Estimates for ideal, clean interfaces

compound; theory; remark; work of separation [J/m²]
TiN(001)/Re-terminated ReB2(0001) stack; ML-r²SCAN+rVV10; this method has passed no lab check, and failed one on pairs that react; 2.96
orthorhombic Ru2Si(010) on hexagonal Hf(10-10); ML-r²SCAN+rVV10; -; 4.6
L12 VRh3(111) on trigonal SnS2(0001); ML-r²SCAN+rVV10; this method failed a lab check: work of separation; 2.24
R-3m BaNiF6(11-20) on R-3m RbErS2(10-14); ML-r²SCAN+rVV10; -; 0.82
orthorhombic CaTi2O4(021) on tetragonal MgF2(101); ML-r²SCAN+rVV10; this method failed a lab check: work of separation; 1.07
hexagonal MoN(11-20) on orthorhombic Si2N2O(100); ML-r²SCAN+rVV10; this method failed a lab check: work of separation; 3.18
cubic LaH2(111) on yellow TlI(010); ML-r²SCAN+rVV10; this method failed a lab check: work of separation; 0.56
rhombohedral LaAlO3(10-14) on orthorhombic perovskite NdRhO3(100); ML-r²SCAN+rVV10; -; 3.54